ML estimates for materials that may not exist (not simulated directly):

When cubic Mo3Ge (110) with a bcc Na (100) overlayer is calculated with ML-r2SCAN+rVV10 (remark: this method failed a lab check), the work of separation is 1.43 J/m².
We ran ML-r2SCAN+rVV10 on rhombohedral CuGaO2 (01-12) with a β-WP2 (010) overlayer (remark: this method failed a lab check) and found that its work of separation is 0.80 J/m².
We ran ML-r2SCAN+rVV10 on orthorhombic CdAs2 (100) with a δ-NbN (100) overlayer (remark: this method failed a lab check) and found that its work of separation is 0.89 J/m².
We ran ML-r2SCAN+rVV10 on Pm-3m RuAl(110) on Fd-3m TiW(110) [bcc (110)] (remark: this method failed a lab check) and found that its work of separation is 5.62 J/m².
We ran ML-r2SCAN+rVV10 on NaCl-type ThGe (100) with a cubic GaAs (110) overlayer (remark: this method failed a lab check) and found that its work of separation is 1.07 J/m².
We ran ML-r2SCAN+rVV10 on P6222 NbGe2(10-10) on P-3m1 MgBe2N2(10-11) (remark: this method failed a lab check) and found that its work of separation is 1.15 J/m².
When δ-NbN (100) with a 4H-CdBr2 (0001) [4H polytype] overlayer is calculated with ML-r2SCAN+rVV10 (remark: this method failed a lab check), the work of separation is 0.49 J/m².
When cubic ZrN (100) with a cubic HfB12 (111) overlayer is calculated with ML-r2SCAN+rVV10 (remark: this method failed a lab check), the work of separation is 3.52 J/m².
We ran ML-r2SCAN+rVV10 on α-BiTaO4 (110) with a hexagonal CdSe (10-10) overlayer (remark: this method failed a lab check) and found that its work of separation is 0.59 J/m².
When zinc-blende BeTe (100) with a cubic KMgF3 (100) overlayer is calculated with ML-r2SCAN+rVV10 (remark: this method failed a lab check), the work of separation is 0.92 J/m².
When tetragonal TiGa3 (001) with a hexagonal NbAu2 (11-20) overlayer is calculated with ML-r2SCAN+rVV10 (remark: this method failed a lab check), the work of separation is 3.68 J/m².
When orthorhombic BaPd (111) with a rock-salt HoS (100) overlayer is calculated with ML-r2SCAN+rVV10 (remark: this method failed a lab check), the work of separation is 1.00 J/m².
When cubic ScNiSb (110) with a monoclinic Ba2ZnO3 (010) overlayer is calculated with ML-r2SCAN+rVV10 (remark: this method failed a lab check), the work of separation is 0.77 J/m².
When orthorhombic YFeO3 (110) with a rhombohedral InSe (0001) overlayer is calculated with ML-r2SCAN+rVV10 (remark: this method failed a lab check), the work of separation is 0.33 J/m².
When P4/nmm NaMgAs(101) on P-1 Ca2V2O7(100) is calculated with ML-r2SCAN+rVV10 (remark: this method failed a lab check), the work of separation is 0.72 J/m².
We ran ML-r2SCAN+rVV10 on cubic ZrB12 (100) with a cubic FeCo (110) overlayer (remark: this method failed a lab check) and found that its work of separation is 4.01 J/m².
We ran ML-r2SCAN+rVV10 on X1-La2SiO5 (100) with a tetragonal Li2CN2 (101) overlayer (remark: this method failed a lab check) and found that its work of separation is 0.99 J/m².
We ran ML-r2SCAN+rVV10 on Fm-3m TiN(100) on Fd-3m LaPt2(111) (remark: this method failed a lab check) and found that its work of separation is 1.94 J/m².
When rhombohedral PdCoO2 (0001) with a L10 MnPt (101) overlayer, lattice match 4 is calculated with ML-r2SCAN+rVV10 (remark: this method failed a lab check), the work of separation is 4.61 J/m².
When cubic SrTiO3 (100) with a β′-NbRu (101) overlayer is calculated with ML-r2SCAN+rVV10 (remark: this method failed a lab check), the work of separation is 2.62 J/m².
When cubic Ge (110) with an orthorhombic BaCO3 (001) overlayer, lattice match 2 is calculated with ML-r2SCAN+rVV10 (remark: this method failed a lab check), the work of separation is 0.30 J/m².
We ran ML-r2SCAN+rVV10 on cubic Si (110) with an orthorhombic Ag3Sn (001) overlayer, lattice match 2 (remark: this method failed a lab check) and found that its work of separation is 1.69 J/m².
We ran ML-r2SCAN+rVV10 on cubic GeTe (100) with a hexagonal Ti5Si3 (10-10) overlayer (remark: this method failed a lab check) and found that its work of separation is 2.79 J/m².
We ran ML-r2SCAN+rVV10 on orthorhombic GeSe (100) with a hexagonal Ni3N (10-11) overlayer (remark: this method failed a lab check) and found that its work of separation is 2.29 J/m².
We ran ML-r2SCAN+rVV10 on tetragonal SnO2 (100) with a cubic SiC2N4 (110) overlayer, lattice match 2 (remark: this method failed a lab check) and found that its work of separation is 0.90 J/m².
When Pnma Mg2SiO4(100) on P42/mnm MnF2(100) is calculated with ML-r2SCAN+rVV10 (remark: this method failed a lab check), the work of separation is 1.07 J/m².
We ran ML-r2SCAN+rVV10 on Fd-3m LiGa(111) on P63/mmc V2GaC(0001) (remark: this method failed a lab check) and found that its work of separation is 2.57 J/m².
We ran ML-r2SCAN+rVV10 on orthorhombic Rh2O3 (100) with a trigonal SnSe2 (0001) overlayer, lattice match 2 (remark: this method failed a lab check) and found that its work of separation is 1.14 J/m².
We ran ML-r2SCAN+rVV10 on cubic Si (110) with an oP10-CrB4 (101) overlayer, lattice match 2 (remark: this method failed a lab check) and found that its work of separation is 2.74 J/m².
When cubic GaAs (100) with a fcc Pb (100) overlayer, lattice match 4 is calculated with ML-r2SCAN+rVV10 (remark: this method failed a lab check), the work of separation is 1.01 J/m².
When orthorhombic ScGe2 (010) with a cubic BaMoO3 (111) overlayer is calculated with ML-r2SCAN+rVV10 (remark: this method failed a lab check), the work of separation is 3.09 J/m².
We ran ML-r2SCAN+rVV10 on zinc-blende BeTe (110) with a tetragonal Ta4N5 (001) overlayer (remark: this method failed a lab check) and found that its work of separation is 0.70 J/m².